K2Sr6P2Os2S13 (P1, triclinic) by ML-r2SCAN+rVV10 -> me*[001] 2.19 m0
Li2ZnNi2TiO6 (C2/m) by ML-DFT-r2SCAN -> me*[001] 2.71 m0
La2AlCrS6 (P21/c, monoclinic) by ML-DFT-r2SCAN -> me*[001] 1.12 m0
SnPb2Br6 (P-31m) by ML-r2SCAN+rVV10 -> me*[001] 0.78 m0
Na6Li2TeO7 (P21, monoclinic) by ML-DFT-r2SCAN -> me*[001] 0.53 m0
SrMgRePBr5 (Pm, monoclinic) by ML-r2SCAN+rVV10 -> me*[001] 1.76 m0
TiTa3(PO4)6 (R3, rhombohedral) by ML-DFT-r2SCAN -> me*[001] 4.8 m0
Bi2CoYO6 (R3) by ML-r2SCAN+U -> me*[001] 1.10 m0
CsNaTiO3 (Cmcm, orthorhombic) by ML-DFT-r2SCAN -> me*[001] 0.90 m0
K2YSO4(PO4) (Ibca) by ML-DFT-r2SCAN -> me*[001] 0.60 m0
AgNb2F11 (Cmcm, orthorhombic) by ML-DFT-r2SCAN -> me*[001] 10.6 m0
Ba3P2F4 (C2221, orthorhombic) by ML-DFT-r2SCAN -> me*[001] 1.75 m0